# Properties predicted by machine learning for materials that may not exist (not first-principles results)

When a (10-13) slab of Ca3Y2Zn3 in P3m1, No. 156 is calculated with ML-r2SCAN, the electron work function is 2.96 eV.